Compound  Space group  Case  Theory  Ionization energy [eV]
monoclinic Hg2CdSe3  C2, no. 5  (031) surface plane  ML-r²SCAN  5.79
cubic Na3AsSe4  I-43m, no. 217  (110) surface plane  ML-r²SCAN  4.50
monoclinic CsLuGeS3  P2_1/m, no. 11  (101) surface plane  ML-r²SCAN+rVV10  3.86
trigonal Cs3Sc6Sb2PTe6  P-31m, no. 162  (2-1-12) surface plane  ML-r²SCAN+rVV10  3.87